ML-r2SCAN+rVV10 predicts that Ag₁₆In₁₅MnTe₂₄Se₈ in P1 has a predicted band gap of 0.00 eV.

ML-PBE0 predicts that NiCd4O5 in C2/m has an electronic permittivity of 5.19.

ML-HSE06 + SOC predicts that In0.25Al0.625Ga0.125As0.25P0.75/GaP0.75Sb0.25 on GaAs(001) (remark: this method failed a lab check) has a hole barrier from the first layer into the second of -0.73 eV.

ML-r²SCAN gives amorphous Ge74Sr26 oxynitride with 24% N (remark: a learned potential made the glass) a formation energy of -1.95 eV/atom.

ML-HSE06 + SOC gives a CdS/In₀.₁₂₅Ga₀.₈₇₅As₀.₂₅P₀.₇₅ heterostructure, pseudomorphic on GaAs(001) (remark: this method failed a lab check) an electron barrier from the first layer into the second of 0.82 eV.

ML-r²SCAN gives CdS(10-10) with a Rh₂Si overlayer an interface energy of 1.24 J/m².

ML-r²SCAN predicts that AlGaSb₂(110) with a ZrGe overlayer has an interface energy of 0.85 J/m².

ML-r2SCAN and r2SCAN+rVV10 gives Ag2MgP2H6 in C2/c a static permittivity of 7.8.